Note: every value here is a machine-learned estimate of the named method's result; none was calculated or measured. Some random noise has been added.

If you need the binding energy (drop in energy from two distant neutral defects to one neutral pair) for the 1NN complex of Mg substituting for W with Al occupying one W site in monolayer WSe2, ML-estimated HSE06 gives 1.5 eV.
What does ML-estimated HSE06 give for the pairing energy (isolated neutral defects minus neutral pair, positive if bound) of the 1NN complex of the Au_i defect with Sb on the P sublattice in zinc-blende InP? 0.3 eV.
Result for interstitial Li paired with Ru at a site normally held by Zr at nearest-neighbour distance in monoclinic ZrO2, ML-estimated HSE06 level, binding energy (separated minus paired, all defects neutral): 4.7 eV.
Method: ML-estimated HSE06; property: binding energy (drop in energy from two distant neutral defects to one neutral pair); structure: a pair of adjacent defects in Si2N2O comprising one Ca atom in place of a host Si atom and an extra Na atom between lattice sites; value: 5.91 eV.
The predicted complex binding energy (sum of the two neutral formation energies minus that of the neutral pair) for crystalline InGaZnO4, with Ga and Zn ordered in rows with one Al atom in place of a host Zn atom sitting right next to a single Ga vacancy, using ML-estimated HSE06, is 3.01 eV.
The ML-estimated HSE06 functional places the neutral-state binding energy for a complex of a single O atom replacing Se and F substituting for Se at nearest-neighbour separation in monolayer WSe2 at 0.7 eV.
According to ML-estimated HSE06, the neutral-state binding energy for a single Ag atom replacing Cd adjacent to the Nb interstitial in zinc-blende CdTe equals 2.30 eV.
ML-estimated HSE06 predicts the neutral binding energy (referenced to the two isolated neutral defects, positive if pairing is favoured) for bixbyite Y2O3 containing the Bi_O substitutional defect and Au substituting for Y as nearest neighbours to be 3.4 eV.
The ML-estimated HSE06 number for the neutral-pair binding energy of one Pd atom in an interstitial position with the Au-on-Zn substitution as its nearest neighbour in ZnS is 2.7 eV.
The value we adopt for the ML-estimated HSE06 pairing energy (isolated neutral defects minus neutral pair, positive if bound) of Na at an interstitial site adjacent to a single Se atom replacing O in Y2O3 is 0.0 eV.
As for a single Zn atom replacing In and vanadium at an interstitial site side by side in InP (F-43m), the binding energy (cost of moving the two defects far apart, all species neutral) with ML-estimated HSE06 comes out at 1.83 eV.
The predicted neutral-pair binding energy for the Li-on-Ga substitution directly beside the O_i defect in zinc-blende GaAs, using ML-estimated HSE06, is 0.8 eV.
System: the N_Se substitutional defect paired with one Ag atom adsorbed on the sheet at nearest-neighbour distance in monolayer WSe2; functional: ML-estimated HSE06; pair binding strength (energy by which the neutral pair lies below its separate neutral constituents): about 2.09 eV.
This section concerns the nearest-neighbour configuration of As on the Se sublattice and Br occupying one Se site in monolayer WSe2, whose pair stabilization energy (energy saved by combining two neutral defects into a neutral complex) in ML-estimated HSE06 is 1.54 eV.
Q: What is the ML-estimated HSE06 neutral-pair binding energy for an interstitial Na atom in the first coordination shell of Nb on the Mo sublattice in bulk 2H-MoS2? A: 1.7 eV.
